Surrogate-model predictions

## bixbyite indium sesquioxide, beryllium–oxygen complex (Be_{i}–O_{i})
surrogate HSE results
remark: shallow levels aren't counted
transition level above valence band (+2/0): 1.44 eV

## germanium, indium–tellurium complex (In_{Ge}–Te_{Ge})
ML-predicted HSE results
binding energy (positive if they attract) (between neutral defects): 1.63 eV

## alpha-Al2O3 (R-3c), Fe on Al's site next to Ti on Al's site
estimated HSE results
binding energy (positive if they attract) (Fe_Al(0) + Ti_Al(0) → Fe_Al–Ti_Al(0)): 0.62 eV

## β-trisilicon tetranitride, hafnium interstitial migration, 1+ charge state
ML-predicted HSE results
migration barrier: 1.1 eV

## α-quartz silicon dioxide, vacancy–carbon complex (v_{Si}–C_{i})
ML-estimated HSE results
remark: shallow levels aren't counted
transition level below conduction band (0/-1): 3.27 eV

## diamond (carbon), germanium–tungsten complex (Ge_{C}–W_{C})
ML-HSE results
binding energy (positive if they attract) (between neutral defects): -0.58 eV

## β-gallia (C2/m), germanium–zinc complex (Ge_{Ga}–Zn_{Ga})
surrogate HSE results
binding energy (positive if they attract) (Ge_Ga(+1) + Zn_Ga(+1) → Ge_Ga–Zn_Ga(+2)): -0.19 eV

## m-hafnium dioxide, yttrium–cobalt complex (Y_{Hf}–Co_{i})
estimated HSE results
binding energy (positive if they attract) (Y_Hf(-1) + Co_i(+2) → Y_Hf–Co_i(+1)): 0.66 eV

## ZrSiO4 (I41/amd), Mo on Zr's site next to Sr on Zr's site
surrogate HSE results
binding energy (positive if they attract) (between neutral defects): 5.4 eV

## α-quartz germanium oxide, tungsten interstitial migration, neutral charge state
estimated r²SCAN results
migration barrier: 1.74 eV

## 4H-carborundum, fluorine–zirconium complex (F_{C}–Zr_{Si})
ML-HSE results
remark: shallow levels aren't counted
transition level above valence band (+1/0): 2.08 eV

## gallium(III) arsenide, tantalum–carbon complex (Ta_{Ga}–C_{i})
estimated HSE results
binding energy (positive if they attract) (Ta_Ga(+1) + C_i(0) → Ta_Ga–C_i(+1)): 0.87 eV

## hafnon (hafnium orthosilicate), molybdenum–tin complex (Mo_{Si}–Sn_{Hf})
estimated HSE results
binding energy (positive if they attract) (Mo_Si(0) + Sn_Hf(-2) → Mo_Si–Sn_Hf(-2)): 0.78 eV

## monoclinic indium gallium zinc oxide (P2/m), magnesium–yttrium complex (Mg_{In}–Y_{Zn}), compositionally ordered alloy
ML-HSE results
remark: shallow levels aren't counted
transition level above valence band (+1/0): 0.17 eV

## magnesia, vacancy-assisted diffusion of substitutional niobium on magnesium sites, 2- charge state
estimated r²SCAN results
migration barrier: 2.88 eV

## garnet Y3Al5O12, arsenic interstitial migration, 1- charge state
ML-estimated r²SCAN results
migration barrier: 0.72 eV